Approximate values from a learned model for materials that may not exist (not simulated directly):

- a-Sc₁₆Ge₉Sb₄₃Te₃₂ (at.%): ML-r2SCAN+rVV10 (remark: a learned potential made the glass) E 33 GPa
- InSbO₄ in I4₁md, No. 109: ML-r2SCAN bulk modulus 191 GPa
- a-Ti₉₆N₄ (at.%, mass density 2.375 g cm⁻³): ML-r2SCAN (remark: a learned potential made the glass) static relative permittivity 16
- amorphous Hf81Te19 oxynitride with 14% N: ML-r2SCAN+rVV10 (remark: a learned potential made the glass) E 127 GPa
- crystalline Zr3Sb on amorphous HfO2: ML-r2SCAN (remark: a learned potential made the glass; this method failed a lab check) EWF 3.5 eV
- Sc2Cr3Ni4O18 in Cm: ML-r2SCAN+U hole eff. mass 6 mₑ
- Ti(0001)–CaF₂(110) interface: ML-r2SCAN+rVV10 with HSE06 band edges Schottky barrier to the conduction band 2.6 eV
- Ca2NiGa3 in P63/mmc: ML-r2SCAN ΔH_f -0.5 eV per atom
- Cu(111) on TiAl-ended Ti3AlN(111) (antiperovskite structure): ML-r2SCAN+rVV10 (remark: this method failed a lab check) work of separation W_sep 4.0 J m⁻²
- SnCu₂Sm₂ in P4/mbm, No. 127, (201) slab: an ML model of the study of adsorption in HSE06 (starting from r2SCAN's structures) HSE06-calculated hydrogen adsorption energy ΔE_H -0.8 eV
- Co₂₅Tl₆MnLa₉ in P4/mmm, No. 123, paired Mn-on-Co and Co-on-Mn antisites, charge: 0: ML-r2SCAN energy cost of swapping two nearby atoms 0.0 eV
- amorphous As87Sc7Mg6 oxide: ML-HSE06 (remark: a learned potential made the glass) predicted E_g (with band tails) 4.4 eV
- orthorhombic InVO₄(011) on cubic BaF₂(111): ML-r2SCAN+rVV10 (remark: this method failed a lab check) work of separation W_sep 0.8 J m⁻²
- Be₃Ni₄Si₂ in R3̄m, No. 166: ML-r2SCAN intrinsic resistivity at 300 K 9 uOhm cm
- a-Ge₅Sb₄₀Te₁₉Se₃₆ (at.%): ML-r2SCAN+rVV10 (remark: a learned potential made the glass) formation energy -0.1 eV per atom
- PdCuBiTe₃ in P2₁2₁2₁, No. 19: ML-HSE06 predicted band gap 0.4 eV
- bilayer SnPS3: ML-r2SCAN+rVV10 (remark: this method failed a lab check) ideal work of separation 0.24 J m⁻²
- Sc4CO2N in I4/mmm, (100) surface: ML-r2SCAN r²SCAN ΔE_ads(O) -1.1 eV
- Zr on top of AlAs(110): ML-r2SCAN interfacial energy -0.6 J m⁻²
- Bi₂Sr₆AsN in P2₁/c, No. 14, (010) slab: ML-r2SCAN γ_surf 0.7 J m⁻²
- Ca₅Ge₃ on top of 4H-SiC(0001): ML-r2SCAN with HSE06 band edges (remark: this method failed a lab check) Schottky barrier to the conduction band 1.1 eV
- Bi₂Zn₂La₅O₆ in P1̄, No. 2: ML-r2SCAN+D4 bulk modulus 71 GPa
- HgCu₂Se₃ in R3m, No. 160, neutral point defect V_Se, Se-rich regime: ML-r2SCAN+rVV10 formation enthalpy 0.8 eV
- ZnH2 in Pbcn: ML-HSE06 high-frequency dielectric constant ε_∞ 4.8
- Ni₂CuBr₆ in P3̄1m, No. 162: ML-r2SCAN+U predicted band gap 0.2 eV
- a-ZrO₂–Al₂O₃–HfO₂–TeO₂ (56.1 mol% ZrO₂, 17 mol% Al₂O₃, 18.7 mol% HfO₂, 8.2 mol% TeO₂): ML-r2SCAN (remark: a learned potential made the glass) static relative permittivity 18
- AgCd2GaS4 in I-42m, Cd on Ag's site: ML-r2SCAN with HSE06 band edges (remark: further charges may be stable) (1+/0) CTL above the VBM 2.1 eV
- elpasolite InNaRb₂F₆: ML-G0W0 with spin-orbit coupling predicted band gap 10.4 eV
- Pb(111) on LiYF4(101) (scheelite structure): ML-r2SCAN+rVV10 with HSE06 band edges Schottky barrier to the conduction band 3.8 eV
- Ga4Sb2AsP in Pmn21: ML-r2SCAN+rVV10 bulk modulus 67 GPa
- Fe₅₅Ti₂₅P₂₀ metallic glass (at.%): ML-r2SCAN (remark: a learned potential made the glass) formation energy -0.3 eV per atom
- GeRuSiO₆ in P2₁, No. 4: ML-HSE06 high-frequency dielectric constant ε_∞ 5.3